Machine-learning estimates for possibly hypothetical materials (not simulated directly)

Nb2Ni6Pd [Fmmm]
functional: ML-DFT (r2SCAN)
650 nm reflectance: 61.3 %

Te2TiRh5C2 [No. 127]
functional: ML-DFT (r2SCAN)
650 nm reflectance: 52.3 %

Sc4ZnSi3 [No. 25]
functional: ML-DFT (r2SCAN)
650 nm reflectance: 43.7 %

Ca3Sb2P4Os24 [No. 12]
functional: ML-DFT (r2SCAN)
650 nm reflectance: 55.4 %

Cs6AuTe5 [No. 12]
functional: ML-r2SCAN+rVV10
650 nm reflectance: 13.9 %

Y2Zn4GaSi3 [P-4m2]
functional: ML-DFT (r2SCAN)
650 nm reflectance: 58.7 %

Pd3Rh9Ag3Si2 [No. 189]
functional: ML-DFT (r2SCAN)
650 nm reflectance: 67.7 %

Ti6CrGa2 [P-62m]
functional: ML-DFT (r2SCAN)
650 nm reflectance: 52.5 %